ML-r²SCAN gives the (0001) In3 S4 surface (R3̄m, No. 166) an electron work function of 5.26 eV.